NbGe2 on diamond(001) by ML-r2SCAN with HSE06 band edges (remark: this method failed a lab check) -> barrier height Φ_Bn 4.18 eV
Ni2In3 on an O-terminated diamond(111) substrate by ML-r2SCAN with HSE06 band edges (remark: this method failed a lab check) -> barrier height Φ_Bn 4.16 eV